Machine-learning estimates for known or invented materials:

ML-r²SCAN run on rhombohedral PdMgO3 (R3), temperature: 300 K finished: CV/V = 2.9 MJ/(m³ K)
ML-r²SCAN run on Sr2SeF2 (I4/mmm), at 300 K finished: CV/V = 1.8 MJ/(m³ K)
ML-r²SCAN run on hexagonal Sr2IrTaO6 (P63/mmc), temperature: 300 K finished: CV/V = 2.5 MJ/(m³ K)
ML-r²SCAN run on monoclinic C9H15GdO12 (Cc), temperature: 300 K finished: CV/V = 2.0 MJ/(m³ K)
ML-r²SCAN+rVV10 run on tetragonal AgAlGeTe4 (I-4), temperature: 300 K finished: CV/V = 1.3 MJ/(m³ K)
ML-r²SCAN run on triclinic Be3(PO4)2 (P-1), temperature: 300 K finished: CV/V = 2.3 MJ/(m³ K)
ML-r²SCAN run on orthorhombic YNbO4 (Pnna), temperature: 300 K finished: CV/V = 2.5 MJ/(m³ K)
ML-r²SCAN run on rhombohedral NdOF (R-3m), temperature: 300 K finished: CV/V = 2.4 MJ/(m³ K)
ML-r²SCAN+U run on tetragonal Mg30CuFeO32 (P4/mmm), temperature: 300 K finished: CV/V = 3.3 MJ/(m³ K)
ML-r²SCAN run on orthorhombic BaCaZnAsP (Cmc21), temperature: 300 K finished: CV/V = 1.5 MJ/(m³ K)
ML-r²SCAN run on triclinic Cu2Mg(AsO4)2 (P1), temperature: 300 K finished: CV/V = 2.6 MJ/(m³ K)
ML-r²SCAN run on monoclinic Be(BrO3)2 (P21), temperature: 300 K finished: CV/V = 2.1 MJ/(m³ K)
ML-r²SCAN run on Sr2CaMoO6 (C2/m), at 300 K finished: CV/V = 2.4 MJ/(m³ K)
ML-r²SCAN+U run on monoclinic MnGe2F6 (P21/c), temperature: 300 K finished: CV/V = 2.2 MJ/(m³ K)
ML-r²SCAN run on rhombohedral FrNbF6 (R-3), temperature: 300 K finished: CV/V = 1.8 MJ/(m³ K)
ML-r²SCAN run on tetragonal MgAu2Cl8 (I422), temperature: 300 K finished: CV/V = 1.5 MJ/(m³ K)
ML-r²SCAN run on monoclinic CaCeNb2O8 (C2), temperature: 300 K finished: CV/V = 2.6 MJ/(m³ K)
ML-r²SCAN run on BaSrSn6O8 (Pc), at 300 K finished: CV/V = 1.9 MJ/(m³ K)
ML-r²SCAN run on monoclinic Sr4NbGaW2O14 (P21/c), temperature: 300 K finished: CV/V = 2.6 MJ/(m³ K)
ML-r²SCAN run on triclinic HfGeO4 (P1), temperature: 300 K finished: CV/V = 2.8 MJ/(m³ K)
ML-r²SCAN run on tetragonal LiBe2GaSe4 (I-42m), temperature: 300 K finished: CV/V = 1.8 MJ/(m³ K)
ML-r²SCAN run on orthorhombic Gd3YO6 (Cmc21), temperature: 300 K finished: CV/V = 2.3 MJ/(m³ K)
ML-r²SCAN+rVV10 run on tetragonal LiGaSiSe4 (I-4c2), temperature: 300 K finished: CV/V = 1.6 MJ/(m³ K)
ML-r²SCAN run on monoclinic Sr2InNbO6 (P21/c), temperature: 300 K finished: CV/V = 2.5 MJ/(m³ K)
ML-r²SCAN run on orthorhombic SnGe2N2 (Cmc21), temperature: 300 K finished: CV/V = 1.9 MJ/(m³ K)
ML-r²SCAN run on rhombohedral Sr2NBr (R-3m), temperature: 300 K finished: CV/V = 1.6 MJ/(m³ K)
ML-r²SCAN+rVV10 run on tetragonal Sr4GeSe5 (I4), temperature: 300 K finished: CV/V = 1.4 MJ/(m³ K)
ML-r²SCAN+U run on tetragonal CaGa2O4 (P4122), temperature: 300 K finished: CV/V = 2.7 MJ/(m³ K)
ML-r²SCAN+rVV10 run on orthorhombic Ca3GeO (Pnma), temperature: 300 K finished: CV/V = 1.8 MJ/(m³ K)
ML-r²SCAN run on rhombohedral Ba7Pb(InO3)6 (R-3), temperature: 300 K finished: CV/V = 2.2 MJ/(m³ K)
ML-r²SCAN run on monoclinic Zn6SeS2O9F6 (C2/c), temperature: 300 K finished: CV/V = 2.7 MJ/(m³ K)
ML-r²SCAN run on monoclinic Ca2Cl2S6 (P21/c), temperature: 300 K finished: CV/V = 1.5 MJ/(m³ K)